Estimated by a model fitted to DFT

Within ML-predicted HSE06, interstitial Fe directly beside a single Ni interstitial in monoclinic HfO2 (remark: shallow levels aren't counted) is found to have a +2/+1 transition level relative to the CBM (downward) of 2.67 eV.